At the ML-r²SCAN+rVV10 level, the I4/mmm TiAl3 (001)/Fm-3m Co (110) interface (remark: this method failed a lab check) shows a work of separation of 4.30 J/m².